Machine-learning estimates, not calculations

At the estimated r2SCAN+rVV10 level, Pm-3m LuMg(110) on Cmcm Pd3S(001) shows an ideal work of separation (W_sep) of 3.71 J m⁻².

According to estimated r2SCAN+rVV10, a film of DyNiSb(100) on Cu2CdGeTe4(001) has an ideal work of separation (W_sep) of 1.79 J m⁻².

At the estimated r2SCAN+rVV10 level, a film of Ga(111) on NaInSe2(10-14) (remark: this method failed a lab check: work of separation) shows an ideal work of separation (W_sep) of 0.73 J m⁻².

According to estimated r2SCAN+rVV10, a film of V2AlC(10-10) on PdHg(110) has an ideal work of separation (W_sep) of 1.66 J m⁻².

At the estimated r2SCAN+rVV10 level, a film of In(110) on Nb3S4(10-10) shows an ideal work of separation (W_sep) of 1.47 J m⁻².

According to estimated r2SCAN+rVV10, P63/mmc MoSe2(0001) on P4/nmm PbBrF(001) has an ideal work of separation (W_sep) of 0.24 J m⁻².

According to estimated r2SCAN+rVV10, a film of Pt2Ge(10-10) on AuZn(110) has an ideal work of separation (W_sep) of 2.72 J m⁻².

At the estimated r2SCAN+rVV10 level, R-3c TeO3(10-11) on P63/mmc Na3P(10-10) shows an ideal work of separation (W_sep) of 2.36 J m⁻².